Properties predicted by machine learning (not calculations)

a-Se0.41Ge0.31Ta0.24Sb0.04 was studied in ML-r²SCAN+rVV10 (remark: a learned potential made the glass), where its density equals 7.13 g/cm³. Within ML-HSE, the potassium silver scandium telluride KAgSc2Te4 [R-3m, no. 166] is found to have an estimated band gap of 1.12 eV. Within ML-r²SCAN, the (001) surface of CaSiO3 [P-1] is found to have an ionization potential of 6.34 eV. Within ML-r²SCAN, AgGa9NbKOF29 [P1, no. 1] is found to have a static dielectric constant of 8.2. Within ML-r²SCAN, RuB2 on top of BAs(110) is found to have an interface energy of 1.82 J/m². Within an ML model of a dielectric-dependent hybrid + SOC, NaTaO3/SrTiO3 on PbTiO3(001) (remark: this method failed a lab check) is found to have a hole barrier from the first layer into the second of -0.49 eV. Within ML-r²SCAN, the magnesium silver germanide MgAg6Ge2 [P-62m, no. 189] is found to have a formation energy of 0.03 eV/atom. Within ML-r²SCAN+rVV10 with HSE06 band edges, Fm-3m Pt(100) on top of Fm-3m CaO(100) (remark: this method failed a lab check) is found to have an electron barrier of 2.88 eV.